Surrogate-model predictions

crystal; functional; remark; result
TiSi(210) on top of YNi2(100); estimated r2SCAN+rVV10; -; work of separation per unit area 3.2 J/m2
CdBr2(0001) [4H polytype] on top of RbBr(100); estimated r2SCAN+rVV10; -; work of separation per unit area 0.2 J/m2
CuAu(110) on top of GaAs(110); estimated r2SCAN+rVV10; this method failed a lab check: work of separation; work of separation per unit area 1.4 J/m2
YPt2(111) on top of Ta2Te3(20-1); estimated r2SCAN+rVV10; -; work of separation per unit area 1.3 J/m2
ScRh3(110) on top of WSe2(0001); estimated r2SCAN+rVV10; this method failed a lab check: work of separation; work of separation per unit area 1.2 J/m2
NiMnSb(100) on top of BiInO3(110); estimated r2SCAN+rVV10; this method failed a lab check: work of separation; work of separation per unit area 1.9 J/m2
TiSi2(001) [Fddd] on top of HfRu(110); estimated r2SCAN+rVV10; -; work of separation per unit area 3.9 J/m2
MgBr2(0001) on top of BaCu2O2(100); estimated r2SCAN+rVV10; -; work of separation per unit area 0.3 J/m2
Pt3Si(110) on top of NbTe4(100); estimated r2SCAN+rVV10; -; work of separation per unit area 1.4 J/m2
Mo(100) on top of CaSe(100); estimated r2SCAN+rVV10; this method failed a lab check: work of separation; work of separation per unit area 1.3 J/m2
In4Se3(100) on top of PbI2(0001) [4H polytype]; estimated r2SCAN+rVV10; -; work of separation per unit area 0.2 J/m2
TiGa3(101) on top of Pt2Ge(11-21); estimated r2SCAN+rVV10; -; work of separation per unit area 3.1 J/m2
HfS3(001) on top of KLaO2(10-14); estimated r2SCAN+rVV10; -; work of separation per unit area 0.5 J/m2
Cu2SnTe3(010) on top of δ-NbN(100); estimated r2SCAN+rVV10; -; work of separation per unit area 0.9 J/m2
ScN(100) on top of K2O(111); estimated r2SCAN+rVV10; -; work of separation per unit area 0.3 J/m2
CuAl2(110) on top of Nb2O5(100); estimated r2SCAN+rVV10; this method failed a lab check: work of separation; work of separation per unit area 1.4 J/m2
CuAu(101) on ThO2(110) (fluorite structure); estimated r2SCAN+rVV10; this method failed a lab check: a work of adhesion's change between two substrates; interface separation energy 1 J/m2
PtCoO2(0001) on top of NiTe2(0001); estimated r2SCAN+rVV10; -; work of separation per unit area 3.4 J/m2
PtGe(001) on top of MnAs(10-10); estimated r2SCAN+rVV10; -; work of separation per unit area 2.1 J/m2
MgBe2N2(10-11) on top of Sr2NBr(0001); estimated r2SCAN+rVV10; -; work of separation per unit area 0.3 J/m2
Y(0001)/antifluorite-type Na2O(111) stack; estimated r2SCAN+rVV10; this method failed a lab check: a work of adhesion's change between two substrates; interface separation energy 0.7 J/m2
CoPt(101) on top of bcc W(111); estimated r2SCAN+rVV10; -; work of separation per unit area 4.7 J/m2
F-43m LuNiSb(100) on P4/nmm LaOF(001); estimated r2SCAN+rVV10; -; work of separation per unit area 1.3 J/m2
Pnma Co2Si(100) on P-62m Pd2Ge(10-10); estimated r2SCAN+rVV10; -; work of separation per unit area 4.5 J/m2